{"formula": "NaLaCl₄(1 1 2)", "sg": "I4₁/a, No. 88", "case": "from the bulk band edges", "xc": "ML-DFT-r2SCAN", "valence band maximum below the vacuum level [eV]": 8.00}
{"formula": "Cr₂Ga₂Ag₂Se₄S₃(21̄1̄1)", "sg": "P3̄, No. 147", "case": "from the bulk band edges", "xc": "ML-DFT-HSE06", "valence band maximum below the vacuum level [eV]": 5.97}
{"formula": "KRe4Br11", "sg": "Pmma", "case": "(001) surface, from the bulk band edges", "xc": "ML-DFT-HSE06", "valence band maximum below the vacuum level [eV]": 6.20}
{"formula": "melilite-type La₂Be₂GeO₇(1 1 0)", "case": "from the bulk band edges", "xc": "ML-DFT-r2SCAN", "valence band maximum below the vacuum level [eV]": 6.05}
{"formula": "Sr₂ZrO₄(1 0 0)", "sg": "C2/m, No. 12", "case": "from the bulk band edges", "xc": "ML-DFT-HSE06", "valence band maximum below the vacuum level [eV]": 4.87}
{"formula": "AlSb (aluminum antimonide)", "sg": "Fmm2, No. 42", "case": "(0 1 0) surface plane, from the bulk band edges", "xc": "ML-DFT-HSE06", "valence band maximum below the vacuum level [eV]": 5.16}
{"formula": "Dy₂Mo₄O₁₅(1 0 0)", "sg": "P2₁/c, No. 14", "case": "from the bulk band edges", "xc": "ML-DFT-HSE06", "remark": "4f levels left out", "valence band maximum below the vacuum level [eV]": 9.49}
{"formula": "LaTaO4", "sg": "Pca21", "case": "(010) surface, from the bulk band edges", "xc": "ML-DFT-r2SCAN", "valence band maximum below the vacuum level [eV]": 6.77}
{"formula": "La₂Mo₄O₁₅(0 1 1)", "sg": "P2₁/c, No. 14", "case": "from the bulk band edges", "xc": "ML-DFT-r2SCAN", "valence band maximum below the vacuum level [eV]": 7.93}
{"formula": "ordered Cs₀.₅Na₁.₅Se(2 0 1̄)", "sg": "C2/m, No. 12", "case": "from the bulk band edges", "xc": "ML-r2SCAN+rVV10", "valence band maximum below the vacuum level [eV]": 3.39}
{"formula": "K₃Ca₂BiO₆(0 1 0)", "sg": "Fddd, No. 70", "case": "from the bulk band edges", "xc": "ML-DFT-r2SCAN", "valence band maximum below the vacuum level [eV]": 4.35}
{"formula": "MgAlO(AsO₄)", "sg": "C2/c, No. 15", "case": "(1 0 0) surface plane, from the bulk band edges", "xc": "ML-DFT-r2SCAN", "valence band maximum below the vacuum level [eV]": 7.63}